Values estimated by a neural network for real and hypothetical materials (not simulated directly):

Calculations on MnCa2Br6 [Fm-3m] with ML-r²SCAN+U yield a logarithmic volume derivative of the magnetic moment of 0.02. Calculations on Co4PS8 [R3m] with ML-DFT (r2SCAN) yield a logarithmic volume derivative of the magnetic moment of 2.49. With ML-r²SCAN+rVV10, we obtain for CoMnAsF [P4/nmm] a logarithmic volume derivative of the magnetic moment of 0.41. Calculations on Sn2FeMnLa [I-4m2] with ML-DFT (r2SCAN) yield a logarithmic volume derivative of the magnetic moment of 0.47. With ML-DFT (r2SCAN), we obtain for CrTiLaB6 [Imm2] a logarithmic volume derivative of the magnetic moment of 2.13. Calculations on AlNi2Si [P2_1] with ML-DFT (r2SCAN) yield a logarithmic volume derivative of the magnetic moment of 2.31. Calculations on Ru2Cu4ScSr5O14 [C2/m] with ML-DFT (r2SCAN) yield a logarithmic volume derivative of the magnetic moment of 0.29. With ML-DFT (r2SCAN), we obtain for Cu2EuGe2 [I4/mmm] a logarithmic volume derivative of the magnetic moment of 0.02. With ML-DFT (r2SCAN), we obtain for Ni9V2Ti2Eu2Ge24 [Pmmm] a logarithmic volume derivative of the magnetic moment of 0.24. With ML-r²SCAN+U, we obtain for NiRbK2F6 [I4/mmm] a logarithmic volume derivative of the magnetic moment of 0.18. With ML-DFT (r2SCAN), we obtain for AlAgV [Cmcm] a logarithmic volume derivative of the magnetic moment of 4.19. With ML-r²SCAN+U, we obtain for VAlNd2O6 [P2_1/c] (remark: 4f moments left out) a logarithmic volume derivative of the magnetic moment of 0.15.